Al4As4CaCd7S8 (No. 8)
functional: an ML model of an optimally tuned hybrid with spin-orbit coupling
predicted band gap: 2.32 eV

CuAu(101) on NaCl(110) (rock salt structure)
functional: ML-r2SCAN+rVV10 with HSE06 band edges
electron barrier: 3.01 eV